Task: estimate the ML-r2SCAN shifted to the HSE06 gap result for Li2RbCsTeS (P-1).
Answer: efficiency of an ideal solar cell 0.5 μm thick by direct absorption 2.0 %

Q: What does ML-DFT-r2SCAN give for Li3CdIn3Ga (Pm-3m)?
A: The permittivity at 633 nm (ε2) is 18.4.

Task: estimate the ML-HSE06 + spin-orbit coupling result for the interface of In0.125Al0.6875Ga0.1875As0.5625P0.4375 with AlP0.125As0.875 (substrate: GaAs(001)).
Answer: predicted second layer's gap 1.98 eV

Task: estimate the ML-r2SCAN+rVV10 shifted to the HSE06 gap result for BiScSe3 (P21/m).
Answer: direct absorption at 589 nm 1.6 per μm